{"compound": "LaCo", "space_group": "R-3m", "system": "(0001) surface", "method": "ML-r²SCAN", "vacuum work function [eV]": 2.89}